Rough figures, taken from calculations and perturbed at random.

Evaluating the migration energy in the (0 0 1) plane for diffusion of interstitial Fe in tetragonal SnO (P4/nmm, q = +1, unpaired electrons: 3) with approximate DFT-r2SCAN gives about 0.7 eV.
Applied to diffusion of interstitial B in ordered zinc-blende SiGe (F-43m, q = +1), approximate DFT-HSE06 gives the barrier to long-range migration in three dimensions as about 0.42 eV.
The approximate DFT-r2SCAN result for the migration energy barrier along the [0 0 1] direction of Li migration by the interstitial mechanism in ZrSiO4 (I41/amd, zircon-type, charge +1) is 0.1 eV.
Method: approximate DFT-r2SCAN; property: barrier to long-range migration in three dimensions; structure: Cr migration by the interstitial mechanism in BeO (P63mc, wurtzite, charge 0, unpaired electrons: 4); value: 1.6 eV.
The approximate DFT-HSE06 functional places the barrier to long-range migration in three dimensions for diffusion of interstitial Ca in ordered zinc-blende SiGe (F-43m, q = +2) at about 1.52 eV.
Within approximate DFT-HSE06, the barrier to long-range migration in three dimensions for Ta migration by the interstitial mechanism in GaP (F-43m, zinc-blende, charge +2, unpaired electrons: 3) (remark: If the spin changes on the way, to 1 unpaired electrons, the barrier in r2SCAN could be as low as 1.89 eV; If the spin changes on the way, to 1 unpaired electrons, the barrier in HSE06 could be as low as 2.06 eV) comes to about 2.3 eV.
Question: For Zn-vacancy-assisted migration of Zn-site Sc in wurtzite ZnO (P6₃mc, q = -1), what is the migration energy in the (0 0 1) plane in approximate DFT-r2SCAN? Answer: 1.08 eV.
Question: For diffusion of interstitial Zn in diamond-cubic Ge (Fd-3m, q = +2), what is the barrier to long-range migration in three dimensions in approximate DFT-r2SCAN? Answer: about 0.01 eV.
Checked the approximate DFT-r2SCAN barrier to long-range migration in three dimensions for diffusion of interstitial B in ordered zinc-blende SiGe (F-43m, q = -1) and got about 0.54 eV.
In the approximate DFT-HSE06 description of H migration by the interstitial mechanism in TiO2 (I41/amd, anatase, charge +1), the migration energy in the (0 0 1) plane is about 0.53 eV.
Density functional theory with approximate DFT-HSE06 puts the barrier to long-range migration in three dimensions for Fe migration by the interstitial mechanism in SiGe (F-43m, ordered zinc-blende, charge +1, unpaired electrons: 3) (remark: The search reached its limit of time before it had tried every likely hop, so a lower path is likelier than usual) at about 0.79 eV.
In this work, the migration energy barrier along the [0 0 1] direction for diffusion of interstitial Zr in orthorhombic Si₂N₂O (Cmc2₁, q = +2, unpaired electrons: 2) at the approximate DFT-r2SCAN level is about 1.1 eV.
Property: barrier to long-range migration in three dimensions; system: diffusion of interstitial Ag in zinc-blende ZnSe (F-43m, q = +1); approximate DFT-r2SCAN value: 0.38 eV.
